# Surrogate-model predictions for known or invented materials

* Ti-Cu-B amorphous alloy (26 at.% Cu and 16 at.% B, balance Ti): ML-r2SCAN (remark: a learned potential made the glass) density 5.52 g/cm³
* amorphous Fe81Ga8Zn11: ML-r2SCAN (remark: a learned potential made the glass) density 7.65 g/cm³
* a-IGZO (Ga:Zn:In = 51:24:25): ML-r2SCAN+rVV10 (remark: a learned potential made the glass) density 5.75 g/cm³
* a-(Hf<sub>0.88</sub>Si<sub>0.12</sub>)O<sub>2</sub>: ML-r2SCAN+rVV10 (remark: a learned potential made the glass) density 8.64 g/cm³